Values estimated by a neural network for known or invented materials (not calculations):

ML-r2SCAN+rVV10 gives the (100) surface of CaSi2HgO6 (C2/c) a surface energy of 0.95 J/m2.
ML-r2SCAN predicts that the (331) monoclinic Li₆CdGe₃Te₂Se₄S₄ surface (C2, monoclinic) has a surface energy of 0.40 J/m2.
ML-r2SCAN gives the (321) surface of Nb4MoSn2Ge (I4/mcm) a surface energy of 1.84 J/m2.
ML-r2SCAN gives the (101̄2) trigonal Ta₃Au₂ surface (P3̄m1, trigonal) a surface energy of 2.07 J/m2.
ML-r2SCAN predicts that the (112̄) monoclinic KY₃In₂Se₆ surface (C2/m, monoclinic) has a surface energy of 0.35 J/m2.
ML-r2SCAN gives the (100) monoclinic Ba₂ScGaO₅ surface (P2₁/c, monoclinic) a surface energy of 0.98 J/m2.
ML-r2SCAN+rVV10 gives the (100) surface of GaSi3N4 (Pm-3m) a surface energy of 0.73 J/m2.
ML-r2SCAN predicts that the (011) triclinic MnTi₁₆Sn₃O₄₀ surface (P1, triclinic) has a surface energy of 1.07 J/m2.
ML-r2SCAN predicts that the (101̄0) hexagonal Y₂Hf₃Ge₃ surface (P6₃/mcm, hexagonal) has a surface energy of 1.55 J/m2.
ML-r2SCAN predicts that the (11̄1) triclinic Ba₈Fe₈O₂₁ surface (P1, triclinic) has a surface energy of 0.89 J/m2.
ML-r2SCAN predicts that the (011̄) triclinic C₁₀H₈O₅ surface (P1̄, triclinic) has a surface energy of 0.12 J/m2.
ML-r2SCAN+rVV10 predicts that the (010) triclinic GaFe₇Mg₁₆O₄₀(O₂)₄ surface (P1, triclinic) has a surface energy of 0.82 J/m2.